Rough figures, taken from calculations and perturbed at random

* HfSiO4, Be interstitial in the +2 charge state, zircon-type: approximate r2SCAN diffusion barrier (along [0 0 1]) 0.07 eV
* monoclinic HfO2, La on the Hf site next to Mg at a Hf site: approximate HSE06 (remark: the host may rearrange around La_Hf–Mg_Hf(0); the host may rearrange around La_Hf–Mg_Hf(-1)) charge transition level (0/-1) below the conduction band minimum 4.6 eV
* ZrO2 in P21/c, Sr migration by the vacancy mechanism, monoclinic, on Zr's site, paired with a vacancy of Zr, charge -6: approximate r2SCAN (remark: The guest and the vacancy have formal charges of one sign, so they may repel, and be kept together only by the definition) rate-limiting migration barrier (along [0 1 0]) 3.23 eV
* wurtzite AlN, single Zr atom replacing Al in the first coordination shell of one N atom in an interstitial position: approximate HSE06 pair binding energy (Zr_Al(+1) + N_i(+1) → Zr_Al–N_i(+2)) -0.53 eV
* InGaZnO4 in P2/m, first-neighbour pair formed by substitutional W on the In site and the Zn_Ga substitutional defect, an ordered alloy: approximate HSE06 (remark: W_In(+3) may not be converged) binding energy with the Fermi level at mid-gap 0.96 eV
* wurtzite GaN, Ge_Ga-In_Ga complex: approximate HSE06 neutral-state association energy -0.09 eV
* anatase TiO2, Al_Ti bound to a nearest-neighbour Ti vacancy with charge -5: approximate HSE06 (remark: The guest and the vacancy have formal charges of one sign, so they may repel, and be kept together only by the definition) hopping barrier for long-range diffusion (within the (1 0 -1) plane) 2.72 eV
* θ-Al2O3, F interstitial [-1]: approximate r2SCAN migration barrier (along [0 1 0]) 0.76 eV
* bulk hexagonal BN, C on B's site next to N on B's site: approximate HSE06 complex binding energy with E_F at mid-gap -0.32 eV
* α-quartz GeO2 in P3121, Hf on Ge's site next to interstitial H: approximate HSE06 binding energy with the Fermi level at mid-gap 0.37 eV
* SiGe, ordered as zinc blende (the real alloy is random), one C atom in place of a host Si atom with one P atom in place of a host Ge atom as its nearest neighbour: approximate HSE06 (remark: C_Si–P_Ge(0) can rearrange into a lower defect; C_Si–P_Ge(-1) can rearrange into a lower defect) 0/-1 level relative to the VBM 1.32 eV
* c-In2O3, Zr_In substitution beside germanium in place of one indium atom: approximate HSE06 association energy for Ge_In(+1) + Zr_In(+1) → Ge_In–Zr_In(+2) -0.3 eV